Surrogate-model predictions

{"compound": "KLaS2(10-14) with a VRh3(100) overlayer", "method": "estimated r2SCAN+rVV10", "remark": "this method failed a lab check: work of separation", "ideal work of separation [J/m2]": 1.61}
{"compound": "Pnma CaSnO3(100) on Fd-3m Si(110)", "method": "estimated r2SCAN+rVV10", "ideal work of separation [J/m2]": 2.76}
{"compound": "Im-3m Ta(110) on R-3c InF3(01-12)", "method": "estimated r2SCAN+rVV10", "remark": "this method failed a lab check: work of separation", "ideal work of separation [J/m2]": 2.47}
{"compound": "P63/mmc Ta2AlC(0001) on Fm-3m NiSi2(110)", "method": "estimated r2SCAN+rVV10", "ideal work of separation [J/m2]": 4.34}
{"compound": "LaSb(100) with an YB2(10-11) overlayer", "method": "estimated r2SCAN+rVV10", "ideal work of separation [J/m2]": 1.37}
{"compound": "SrAg5(0001) with a Sb(0001) overlayer", "method": "estimated r2SCAN+rVV10", "ideal work of separation [J/m2]": 1.03}
{"compound": "CaSe(100) with an Y5Si3(10-10) overlayer", "method": "estimated r2SCAN+rVV10", "remark": "this method failed a lab check: work of separation", "ideal work of separation [J/m2]": 0.97}
{"compound": "Tl(0001) with a SrMg(111) overlayer", "method": "estimated r2SCAN+rVV10", "ideal work of separation [J/m2]": 1.2}